## trigonal Ni$_{2}$Sc$_{2}$O$_{5}$ (P$\bar{3}$)
ML-r²SCAN+U+rVV10 results
heat of formation: -2.67 eV/atom

## monoclinic CuAc(CrO$_{4}$)$_{2}$(001) surface (P2$_{1}$/m), from the bulk band edges
ML-hybrid DFT (HSE06) results
IP: 7.36 eV

## 4H-SiC–Dy$_{0.6}$Al$_{0.4}$O$_{1.5}$ interface
ML-r²SCAN with hybrid band edges results
remark: a learned potential made the glass; this method failed a lab check; 4f levels left out
CBO (Dy$_{0.6}$Al$_{0.4}$O$_{1.5}$ minus 4H-SiC): 0.51 eV

## CaTiO$_{3}$(001)/Cu(111) interface
ML-r²SCAN+rVV10 with HSE06 band edges results
Schottky barrier height for electrons: 0.26 eV